Machine-learning estimates, not calculations

The Mn_Si-V_Si pair in TiSi2 (Fddd) (C54) was studied in ML-predicted r2SCAN, where its long-range migration barrier equals 1.23 eV. Interstitially diffusing Al with charge +3 in ZnTe (zinc-blende) was studied in ML-r2SCAN, where its rate-limiting migration barrier equals 1.11 eV. Interstitially diffusing Cr with charge +2 in rutile GeO2 was studied in ML-HSE06, where its migration barrier equals 0.95 eV. Within ML-r2SCAN, the +3 state of the interstitial I atom in anatase TiO2 is found to have a hopping barrier for long-range diffusion of 1.43 eV. Within ML-estimated r2SCAN, the Ga_Ag-V_Ag pair in Ag (Fm-3m) (fcc) is found to have an activation energy for migration of 0.56 eV. Ni atom at an interstitial site in charge state +1 in garnet Y3Al5O12 was studied in ML-r2SCAN, where its diffusion barrier equals 0.48 eV. Within estimated r2SCAN, Hf migration by the interstitial mechanism in Sc2O3 (Ia-3) (bixbyite, charge +2) is found to have a hopping barrier for long-range diffusion of 2.24 eV. Within estimated HSE06, mobile interstitial Ge in the +2 charge state in rutile SnO2 is found to have a migration barrier of 0.85 eV. Within ML-r2SCAN, Ta migration by the interstitial mechanism in SiC (F-43m) (3C, charge 0) is found to have a rate-limiting migration barrier of 1.59 eV. Interstitial lanthanum diffusion in ZrO2 (P42/nmc) (tetragonal, charge +3) was studied in surrogate r2SCAN, where its rate-limiting migration barrier equals 2.32 eV. Within ML-r2SCAN, N interstitial carrying total charge -1 in Y2O3 (Ia-3) (bixbyite) is found to have a kinetic barrier to long-range diffusion of 1.51 eV. The Zn_C-V_C pair in rock-salt TaC was studied in ML-predicted r2SCAN, where its kinetic barrier to long-range diffusion equals 4.04 eV. Within ML-r2SCAN, interstitially diffusing Bi in charge state +1 in BN (F-43m) (zinc-blende) is found to have a migration energy of 2.65 eV. Within surrogate r2SCAN, vacancy-mediated H_Au (V_Au partner) in Au (fcc) is found to have a migration barrier of 0.33 eV. Within ML-predicted r2SCAN, W migration by the interstitial mechanism in SnO (P4/nmm) (tetragonal, charge +2) is found to have an energy barrier for diffusion (excluding formation) of 1.26 eV. The Hf interstitial with charge +2 in wurtzite BeO was studied in ML-r2SCAN, where its energy barrier for diffusion (excluding formation) equals 1.7 eV.